Neural-network predictions (not first-principles results)

Formula  Space group  System  Functional  Adsorption energy of F by HSE06+D4 [eV]
LiSiTaO5  Pnma, orthorhombic  (100)-oriented surface  an ML model of the study of adsorption in HSE06+D4 (starting from r2SCAN's structures)  1.1